| crystal | symmetry | method | Debye temperature θD [K] |
|---|---|---|---|
| ScZnCoPd | R-3m | ML-DFT (r2SCAN) | 331 |